Within ML-r2SCAN, AlErC [Cmcm, orthorhombic] is found to have a product of resistivity and electron mean free path along the least favourable axis of 56 ×10⁻¹⁶ Ω m².
Within ML-r2SCAN, Gd₃In₆GePt₄ [P6₃mc, hexagonal] is found to have a product of resistivity and electron mean free path along the least favourable axis of 51 ×10⁻¹⁶ Ω m².
ZrCoMg2 [Pmmm] was studied in ML-r2SCAN, where its product of resistivity and electron mean free path along the least favourable axis equals 46.9 ×10⁻¹⁶ Ω m².
Within ML-r2SCAN, Ba2MgGaN [P4/mmm] is found to have a product of resistivity and electron mean free path along the least favourable axis of 66 ×10⁻¹⁶ Ω m².
Pt5Sn3Se [P63/mcm] was studied in ML-r2SCAN, where its product of resistivity and electron mean free path along the least favourable axis equals 28.3 ×10⁻¹⁶ Ω m².
Zn₅Al [Cm, monoclinic] was studied in ML-r2SCAN, where its product of resistivity and electron mean free path along the least favourable axis equals 10.6 ×10⁻¹⁶ Ω m².
Mg2TiSi4Ru7 [P-42m] was studied in ML-r2SCAN, where its product of resistivity and electron mean free path along the least favourable axis equals 17.3 ×10⁻¹⁶ Ω m².
Ga₂Hf₂Y₄Ge₄N₅ [I4/mmm, tetragonal] was studied in ML-r2SCAN, where its product of resistivity and electron mean free path along the least favourable axis equals 264 ×10⁻¹⁶ Ω m².
Within ML-r2SCAN, Sc₉Cu₂Hf₃ [Immm, orthorhombic] is found to have a product of resistivity and electron mean free path along the least favourable axis of 41.8 ×10⁻¹⁶ Ω m².
Within ML-r2SCAN, Zn₃Ce₄Ge [P3̄m1, trigonal] is found to have a product of resistivity and electron mean free path along the least favourable axis of 43.4 ×10⁻¹⁶ Ω m².
NbNaP₆ [P6̄m2, hexagonal] was studied in ML-r2SCAN, where its product of resistivity and electron mean free path along the least favourable axis equals 115 ×10⁻¹⁶ Ω m².
VScC₂ [R3̄m, rhombohedral] was studied in ML-r2SCAN, where its product of resistivity and electron mean free path along the least favourable axis equals 20.5 ×10⁻¹⁶ Ω m².
Within ML-r2SCAN, Ni₅Se₆ [P3̄1c, trigonal] is found to have a product of resistivity and electron mean free path along the least favourable axis of 25.1 ×10⁻¹⁶ Ω m².
Hf₂RhRuSr₂ [P4̄m2, tetragonal] was studied in ML-r2SCAN, where its product of resistivity and electron mean free path along the least favourable axis equals 51 ×10⁻¹⁶ Ω m².
Mn4Ru3Pd [I4/mmm] was studied in ML-r2SCAN, where its product of resistivity and electron mean free path along the least favourable axis equals 17.7 ×10⁻¹⁶ Ω m².
Within ML-r2SCAN, Be₂Si [I4/mcm, tetragonal] is found to have a product of resistivity and electron mean free path along the least favourable axis of 22.0 ×10⁻¹⁶ Ω m².
Ag₅Te₂F [Cm, monoclinic] was studied in ML-r2SCAN, where its product of resistivity and electron mean free path along the least favourable axis equals 168 ×10⁻¹⁶ Ω m².
Within ML-r2SCAN, Zr₄GeBi [C2/c, monoclinic] is found to have a product of resistivity and electron mean free path along the least favourable axis of 40.5 ×10⁻¹⁶ Ω m².
Zr₆Pd₅Mg₄ [P6₃/mcm, hexagonal] was studied in ML-r2SCAN, where its product of resistivity and electron mean free path along the least favourable axis equals 34.9 ×10⁻¹⁶ Ω m².
Within ML-r2SCAN, Mg3AlFe3 [C2/m] is found to have a product of resistivity and electron mean free path along the least favourable axis of 41.8 ×10⁻¹⁶ Ω m².
BiY₅S₄ [I4/mmm, tetragonal] was studied in ML-r2SCAN+rVV10, where its product of resistivity and electron mean free path along the least favourable axis equals 30.9 ×10⁻¹⁶ Ω m².
PdCa₂B [R3m, rhombohedral] was studied in ML-r2SCAN+rVV10, where its product of resistivity and electron mean free path along the least favourable axis equals 24.0 ×10⁻¹⁶ Ω m².
PdKTa₄ [P4/mmm, tetragonal] was studied in ML-r2SCAN, where its product of resistivity and electron mean free path along the least favourable axis equals 66 ×10⁻¹⁶ Ω m².
Within ML-r2SCAN, Ba₃Pd₂ [R3̄c, rhombohedral] is found to have a product of resistivity and electron mean free path along the least favourable axis of 47.7 ×10⁻¹⁶ Ω m².
Within ML-r2SCAN, CrSc₂Ge₃ [Cmcm, orthorhombic] is found to have a product of resistivity and electron mean free path along the least favourable axis of 44.8 ×10⁻¹⁶ Ω m².
Within ML-r2SCAN, RuNiCaB₂ [Fdd2, orthorhombic] is found to have a product of resistivity and electron mean free path along the least favourable axis of 72 ×10⁻¹⁶ Ω m².
Rh₁₂MnSb₃ [P4/mmm, tetragonal] was studied in ML-r2SCAN, where its product of resistivity and electron mean free path along the least favourable axis equals 25.4 ×10⁻¹⁶ Ω m².
Co₁₅Al₃Sc₃Mg₁₆ [R3̄, rhombohedral] was studied in ML-r2SCAN, where its product of resistivity and electron mean free path along the least favourable axis equals 39.1 ×10⁻¹⁶ Ω m².
Within ML-r2SCAN, SrBi5Zn2 [Immm] is found to have a product of resistivity and electron mean free path along the least favourable axis of 26.5 ×10⁻¹⁶ Ω m².
Within ML-r2SCAN, YScGa₈Ge₂Rh₃ [P4mm, tetragonal] is found to have a product of resistivity and electron mean free path along the least favourable axis of 38.5 ×10⁻¹⁶ Ω m².
La7Pt5In6Si3 [P-6] was studied in ML-r2SCAN, where its product of resistivity and electron mean free path along the least favourable axis equals 90 ×10⁻¹⁶ Ω m².
In₂Au₃Ag₂ [C2/m, monoclinic] was studied in ML-r2SCAN, where its product of resistivity and electron mean free path along the least favourable axis equals 13.5 ×10⁻¹⁶ Ω m².